Q: What does ML-HSE06 give for a P-on-S substitution in monoclinic BiAcTl2S4 (P2/m) (remark: further charges may be stable)?
A: The (-/0) charge transition level above the VBM is 0.06 eV.

Q: What does ML-HSE06 give for a Sb-on-Na antisite defect in hexagonal BeNaSb (P63/mmc) (remark: further charges may be stable)?
A: The (-/0) charge transition level above the VBM is 1.14 eV.

Q: What does ML-HSE06 give for As vacancy in Zn2Ge2AsP3 (C2) (remark: further charges may be stable)?
A: The (-/0) charge transition level above the VBM is 0.67 eV.

Q: What does ML-DD-RSH-CAM give for a vacancy on the Ag sublattice in monoclinic ordered AgInTe0.5Se1.5 (C2) (remark: further charges may be stable)?
A: The (-/0) charge transition level above the VBM is 0.01 eV.

Q: What does ML-r²SCAN with HSE06 band edges give for a Si-on-Sb antisite defect in chalcopyrite MgSiSb2 (remark: further charges may be stable)?
A: The (-/0) charge transition level above the VBM is 0.23 eV.

Task: estimate the ML-HSE06 result for a N-on-O substitution in monoclinic CaH2P2O7 (C2/c) (remark: further charges may be stable).
Answer: (-/0) charge transition level above the VBM 2.56 eV

Q: What does ML-HSE06 give for Na on Cd's site in Cd4TeSeS2 (I-42m) (remark: further charges may be stable)?
A: The (-/0) charge transition level above the VBM is 0.21 eV.

Task: estimate the ML-DD-RSH-CAM result for a N-on-Se substitution in wurtz-stannite HgCu2SiSe4 (remark: further charges may be stable).
Answer: (-/0) charge transition level above the VBM 0.72 eV

Q: What does ML-r²SCAN with HSE06 band edges give for a vacancy on the O sublattice in trigonal YK3Sb2O6 (P-3m1) (remark: further charges may be stable)?
A: The (-/0) charge transition level above the VBM is 3.78 eV.

Q: What does ML-DD-RSH-CAM give for interstitial H in AlSbO4 (C2/m) (remark: further charges may be stable)?
A: The (-/0) charge transition level above the VBM is 6.01 eV.

Task: estimate the ML-HSE06 result for Mg vacancy in CuMg2AlSe4 (I-42m) (remark: further charges may be stable).
Answer: (-/0) charge transition level above the VBM 0.61 eV

Task: estimate the ML-r²SCAN with HSE06 band edges result for a vacancy on the La sublattice in triclinic Ni3Mn4Gd6La2O23 (P1) (remark: further charges may be stable).
Answer: (-/0) charge transition level above the VBM 0.55 eV

Q: What does ML-HSE06 give for N on O's site in Y3ScO6 (R-3) (remark: further charges may be stable)?
A: The (-/0) charge transition level above the VBM is 2.39 eV.

Task: estimate the ML-HSE06 result for a N-on-S substitution in rhombohedral Al4ZnAs4S (R3m) (remark: further charges may be stable).
Answer: (-/0) charge transition level above the VBM 0.04 eV

Q: What does ML-r²SCAN+rVV10 with HSE06 band edges give for Pb on Ag's site in Ag2PbSe2 (P-3m1) (remark: further charges may be stable)?
A: The (-/0) charge transition level above the VBM is 1.02 eV.

Q: What does ML-DD-RSH-CAM give for a vacancy on the S sublattice in orthorhombic In2AuCuS4 (Fmm2) (remark: further charges may be stable)?
A: The (-/0) charge transition level above the VBM is 2.10 eV.